These calculated values have been blurred a little, so none is exact

polar orthorhombic HfO2, Ta on Hf's site next to Zr on Hf's site
functional: approximate HSE06
binding energy (positive if they attract) (Ta_Hf(-1) + Zr_Hf(0) → Ta_Hf–Zr_Hf(-1)): 0.36 eV